Values estimated by a neural network for known or invented materials (not calculations).

La2In4GaAl in P-3m1 by ML-r²SCAN → resistivity times mean free path along best axis 18.4 ×10⁻¹⁶ Ω m²
Ba9As3O2 in P-3m1 by ML-r²SCAN → resistivity times mean free path along best axis 41.0 ×10⁻¹⁶ Ω m²
Hf5Mn4Mg in P4/mmm by ML-r²SCAN → resistivity times mean free path along best axis 12.9 ×10⁻¹⁶ Ω m²
U2PAs2 in P-3m1 by ML-r²SCAN → resistivity times mean free path along best axis 39.1 ×10⁻¹⁶ Ω m²